{"formula": "CaCrGe5N9O3", "sg": "P-1", "xc": "ML-r2SCAN+U and HSE06", "static dielectric constant": 10.1}
{"formula": "C16H13N3O4S2", "sg": "P-1, triclinic", "xc": "ML-r2SCAN+U and HSE06", "static dielectric constant": 4.22}